Estimates, from a fitted model

For each compound: ML-estimated hardness [GPa]; ML-estimated melting point [K]; ML-estimated volume per atom V₀ [Å³]; ML-estimated volume modulus [GPa]; ML-estimated coefficient of thermal conductivity [W/(m K)]
Nb₀.₈V₀.₂C, 32, 3300, 10.76, 297, 33
Ir₃C, 10, 2100, 12.33, 353, 29
BRh₃, 7.6, 1600, 11.94, 264, 20
BePt₂Pb₃Se₉, 1.4, 990, 24.1, 41.9, 0.8
SnAu₂, 2.1, 850, 19.47, 108, 28
HoB6, 23, 2700, 9.71, 168, 43
TaC₀.₀₂₇₈N₀.₈₉₉₂, 28, 2900, 10.79, 336, 42
Cd₂Ni, 2.9, 890, 18.07, 84, 72
Co₁.₈₈Cr₀.₁₂FeGe, 6.1, 1400, 11.80, 211, 40
Ge₈La₅Rh₁₇, 6.4, 1700, 17.13, 148, 12
B₄Mo₃, 24, 2700, 9.60, 308, 60
cubic Ni₀.₇Au₀.₃ (Fm-3m), 2.1, 1400, 12.82, 180, 66
YSiRh₃, 6.2, 1900, 15.67, 172, 16
Na₂Ag₄S₃, 0.61, 1100, 20.2, 47.4, 0.51
cubic scandium hexaboride (ScB₆) (Pm-3m), 26, 2400, 9.19, 172, 51
W₄.₈Nb₀.₂As₄, 8, 2000, 16.44, 189, 7.9
NiPt4, 1.5, 1700, 14.29, 263, 57
Nb₃PtC, 9, 2200, 14.71, 247, 14
Hf₀.₄Nb₀.₆Ge₂, 6.7, 1700, 16.84, 142, 19
ZrW2Ge, 10, 2400, 16.67, 226, 13
Nb₅Cu₄Al₄, 9, 1500, 15.10, 166, 15
GaBSbP, 11, 1300, 18.76, 99, 26
LuMnBC, 14, 2100, 11.51, 170, 13
TlBr0.25I0.75, 0.21, 710, 36.4, 18.8, 0.37
Ir₂₃B₆, 9, 2000, 12.71, 353, 23
MoC, 23, 2900, 10.25, 351, 130
dinickel germanide (Ni₂Ge), 3.8, 1300, 11.61, 178, 22
In5Cu0.58Ag0.42S8, 2.7, 1300, 22.7, 66, 2.5
NaAgTe, 0.56, 1100, 25.6, 32.5, 0.61
Co₉CuS₅, 4.3, 1300, 12.95, 138, 3.0
Ge2Li6O7, 4.7, 1500, 10.22, 72, 6.0
BaBeSn, 2.9, 1300, 28.7, 39.7, 2.7